compound; method; electron barrier [eV]
TiN(001)/BaF2(111) stack; ML-r²SCAN+rVV10 with HSE06 band edges; 1.71
Pd(001)/Sn-terminated CaSnO3(010) stack; ML-r²SCAN+rVV10 with HSE06 band edges; 1.91